Properties predicted by machine learning (not simulated directly).

With ML-r2SCAN with hybrid band edges, we obtain for amorphous Al0.6Ge0.4O1.7 on 4H-SiC (remark: a learned potential made the glass; this method failed a lab check) a ΔE_c (Al0.6Ge0.4O1.7 relative to 4H-SiC) of 0.40 eV. With ML-r2SCAN+rVV10, we obtain for Sr(001) deposited on W-terminated CuAl2-structured W2B(001) (remark: this method failed a lab check) a W_sep of 1.93 J m⁻². Calculations on monoclinic Nb2Se(100) on a monoclinic Y2SiO5(20-1) substrate with ML-r2SCAN+rVV10 with HSE06 band edges (remark: this method failed a lab check) yield an electron Schottky barrier of 2.15 eV. Calculations on Ru_Be in Be6PN3 [Ia-3] with ML-hybrid DFT (HSE06) (remark: further charges may be stable) yield a (0/+) donor level above the valence band of 1.10 eV.